Machine-learning estimates, not calculations

Within ML-predicted r2SCAN+rVV10, Pt(100) [Fm-3m]/Zr5Ge3(10-10) [P6_3/mcm] is found to have a work of interfacial separation of 5.7 J/m2.

TiSi2(010) [Cmcm]/Ti2Se(100) [Pnnm] was studied in ML-predicted r2SCAN+rVV10, where its work of interfacial separation equals 3.73 J/m2.

ZrTe5(010) [Cmcm]/Pr2O3(0001) [P-3m1] was studied in ML-predicted r2SCAN+rVV10 (remark: this method failed a lab check: work of separation), where its work of interfacial separation equals 0.57 J/m2.

Ir4Si5(001) [P2_1/m]/Ta2AlC(0001) [P6_3/mmc] was studied in ML-predicted r2SCAN+rVV10, where its work of interfacial separation equals 4.56 J/m2.

Within ML-predicted r2SCAN+rVV10, PdCoO2(01-12) [R-3m]/CdBr2(0001) [P6_3mc] [4H polytype] (remark: this method failed a lab check: work of separation) is found to have a work of interfacial separation of 0.36 J/m2.

MgBe2N2(0001) [P-3m1]/CaPtF6(01-12) [R-3] was studied in ML-predicted r2SCAN+rVV10, where its work of interfacial separation equals 0.88 J/m2.

TiAl3(112) [I4/mmm]/Ti2N(110) [P4_2/mnm] was studied in ML-predicted r2SCAN+rVV10, where its work of interfacial separation equals 3.09 J/m2.

Al3Sc(111) bonded to sinoite-structured Si2N2O(010) was studied in ML-predicted r2SCAN+rVV10 (remark: this method failed its lab check), where its work of separation (WoS) equals 2.08 J/m2.